Calculated results with some random noise added

approximate HSE06 predicts that a complex of C in place of one O atom and a C atom occupying an O site in monoclinic HfO2 [P21/c] (remark: C_O–C_O(+4) has rearranged away from the named sites; a level of C_O–C_O may be missing) has an energy of the +4/+2 transition above the valence band top of 1.95 eV.